Estimates, from a fitted model

For each compound: ML-estimated elastic constant C44 [gigapascals]; ML-estimated coefficient of linear thermal expansion [10⁻⁶/K]
ZrOs1.8Ru0.2: 111 6.5
Cr3Sb5.23S1.77: 36.4 12
Bi2KCs7Cl14: 6.8 34
PCu: 49.0 13
Ca10KAs3Cl12: 17.2 21